Task: estimate the ML-DFT-r2SCAN result for CuAg3 (space group P63/mmc).
Answer: shear modulus 30.3 GPa